A fitted model's guesses for known or invented materials:

When CdSn (Pmma, no. 51) is calculated with ML-DFT-r2SCAN, the second-order elastic constant C11 is 73 GPa.
When CuIrLaTi2 (P4/nmm, no. 129) is calculated with ML-DFT-r2SCAN, the second-order elastic constant C11 is 155 GPa.
When Cu4GeNiZn2 (P4/mmm, no. 123) is calculated with ML-DFT-r2SCAN, the second-order elastic constant C11 is 210 GPa.
When MgNbPtTe (Amm2) is calculated with ML-DFT-r2SCAN, the second-order elastic constant C11 is 157 GPa.
We ran ML-DFT-r2SCAN on GeMg2Nb2S (P-3, no. 147) and found that its second-order elastic constant C11 is 189 GPa.
When Ir4YZn8 (I4/mmm, no. 139) is calculated with ML-DFT-r2SCAN, the second-order elastic constant C11 is 283 GPa.
When FeMg2Y (Cmcm, no. 63) is calculated with ML-DFT-r2SCAN, the second-order elastic constant C11 is 79 GPa.
When GaTaFe6 (P-6m2) is calculated with ML-DFT-r2SCAN, the second-order elastic constant C11 is 266 GPa.
When La2NiS5Ti (Cmc21, no. 36) is calculated with ML-DFT-r2SCAN, the second-order elastic constant C11 is 149 GPa.
When BO3Rh (P63/mmc, no. 194) is calculated with ML-DFT-r2SCAN, the second-order elastic constant C11 is 438 GPa.
When AgGe2In4Np (R-3m, no. 166) is calculated with ML-DFT-r2SCAN, the second-order elastic constant C11 is 95 GPa.
We ran ML-DFT-r2SCAN on GeLaPSb2 (I4mm, no. 107) and found that its second-order elastic constant C11 is 104 GPa.